Mg2CdTe3 in Cc; ML-r2SCAN+rVV10; θ<sub>D</sub> (from mean phonon frequency) 269 K
Au<sub>2</sub>OS in No. 8; ML-r2SCAN+rVV10; θ<sub>D</sub> (from mean phonon frequency) 471 K
YFeGe in F-43m; ML-r²SCAN; θ<sub>D</sub> (from mean phonon frequency) 288 K
SrTa3Sb3O10 in I4/mmm; ML-r²SCAN; θ<sub>D</sub> (from mean phonon frequency) 593 K
Ga<sub>3</sub>K<sub>9</sub>Nb<sub>2</sub>S<sub>12</sub>Te in No. 1; ML-r2SCAN+rVV10; θ<sub>D</sub> (from mean phonon frequency) 331 K
HfNa<sub>2</sub>S<sub>3</sub> in No. 12; ML-r²SCAN; θ<sub>D</sub> (from mean phonon frequency) 364 K
BaCoOTe in No. 62; ML-r2SCAN+rVV10; θ<sub>D</sub> (from mean phonon frequency) 343 K
BiInS<sub>3</sub> in No. 160; ML-r2SCAN+rVV10; θ<sub>D</sub> (from mean phonon frequency) 318 K
C<sub>6</sub>H<sub>4</sub>Cl<sub>2</sub>CuN<sub>2</sub>O in No. 11; ML-r2SCAN+rVV10; θ<sub>D</sub> (from mean phonon frequency) 1766 K
Ge<sub>2</sub>O<sub>6</sub>Sn in No. 136; ML-r2SCAN+U; θ<sub>D</sub> (from mean phonon frequency) 815 K
LiCr4Cu3O8 in P-1; ML-r2SCAN+U+rVV10; θ<sub>D</sub> (from mean phonon frequency) 731 K
Sr2CoNi2Ge in Cm; ML-r²SCAN; θ<sub>D</sub> (from mean phonon frequency) 281 K
Tm6Mg19Se13S15 in Pnma; ML-r²SCAN; θ<sub>D</sub> (from mean phonon frequency) 374 K
Ni<sub>2</sub>O<sub>5</sub>Sr<sub>3</sub> in No. 71; ML-r2SCAN+U; θ<sub>D</sub> (from mean phonon frequency) 543 K
SrFe4Sn8 in I4/mmm; ML-r²SCAN; θ<sub>D</sub> (from mean phonon frequency) 236 K
Co21Ge2B6 in Pmc21; ML-r²SCAN; θ<sub>D</sub> (from mean phonon frequency) 523 K